ML-r2SCAN+rVV10 with HSE06 band edges gives Pd(100) on Sr2SnF6(100) (Cmce) (remark: this method failed a lab check) a Φ_Bn of 2.62 eV.

ML-r2SCAN+rVV10 with HSE06 band edges gives Hf3AlN(001) on MgSiAs2(110) (remark: this method failed a lab check) a Φ_Bn of 0.60 eV.

ML-r2SCAN+rVV10 with HSE06 band edges predicts that TiIr3(100) on CdZnTe2(001) [zincblende (100)] (remark: this method failed a lab check) has a Φ_Bn of 1.01 eV.

ML-r2SCAN+rVV10 with HSE06 band edges gives Na(100) on ZnGa2O4(100) (remark: this method failed a lab check) a Φ_Bn of 0.38 eV.

ML-r2SCAN+rVV10 with HSE06 band edges predicts that HfSiS(001) on CaPtF6(12-32) (remark: this method failed a lab check) has a Φ_Bn of 0.77 eV.

ML-r2SCAN+rVV10 with HSE06 band edges predicts that Hf3Si2(110) on GaAs(110) (remark: this method failed a lab check) has a Φ_Bn of 0.68 eV.

ML-r2SCAN+rVV10 with HSE06 band edges gives Ta2AlC(0001) on BaSiN2(010) (remark: this method failed a lab check) a Φ_Bn of 3.78 eV.

ML-r2SCAN+rVV10 with HSE06 band edges gives Pnma ZrGe(110) on Pnma YScO3(100) (remark: this method failed a lab check) a Φ_Bn of 2.35 eV.